These calculated values have been blurred a little, so none is exact

approximate HSE06 predicts that a complex of C on the O site and a N atom occupying an O site in alpha-quartz SiO2 (P3221) (remark: C_O–N_O(+3) may not be converged; the host may rearrange around C_O–N_O(+3)) has a binding energy (positive if they attract) (C_O(+2) + N_O(+1) → C_O–N_O(+3)) of 3.43 eV.

approximate HSE06 predicts that the nearest-neighbour pair of a vacancy left by a missing Si atom and a vacancy left by a missing O atom in orthorhombic Si2N2O (remark: the host may rearrange around v_O–v_Si(+2); a lower state of v_O–v_Si(+2) may be missing; a lower state of v_Si(+1) may be missing; v_Si can rearrange into a lower defect) has a binding energy evaluated at the valence band's top of 3.32 eV.

approximate HSE06 predicts that a complex of Si substituting for Hf and Y on the Hf site in HfO2 (Pca21) has a binding energy (attraction positive) for Si_Hf(0) + Y_Hf(-1) → Si_Hf–Y_Hf(-1) of 0.63 eV.

approximate HSE06 gives C substituting for O and a vacancy on the O sublattice on neighbouring sites in corundum (Al2O3) (remark: C_O–v_O(+4) may not be converged) a binding energy (positive if they attract) (C_O(+2) + v_O(+2) → C_O–v_O(+4)) of -0.37 eV.

approximate HSE06 predicts that a single Sc atom replacing Al and N at an interstitial site on neighbouring sites in wurtzite AlN has a charge-neutral pair binding energy of 0.53 eV.

approximate HSE06 gives a Li atom occupying a Ga site next to interstitial F in wurtzite GaN (remark: Li_Ga–F_i can rearrange into a lower defect; F_i can rearrange into a lower defect) a binding energy (positive if they attract) (Li_Ga(-1) + F_i(0) → Li_Ga–F_i(-1)) of 1.87 eV.

approximate HSE06 gives a Sb atom occupying a Si site beside Bi replacing a Si atom in diamond cubic Si (Fd-3m) a binding energy (positive if they attract) (Bi_Si(0) + Sb_Si(+1) + e⁻ → Bi_Si–Sb_Si(0)) of 0.41 eV.

approximate HSE06 predicts that a B atom occupying a N site paired with a Be atom occupying a B site in h-BN (P63/mmc) (remark: B_N–Be_B(+3) may not be converged; B_N(+1) may not be converged) has a binding energy (positive if they attract) (B_N(+1) + Be_B(0) + 2 h⁺ → B_N–Be_B(+3)) of 5.8 eV.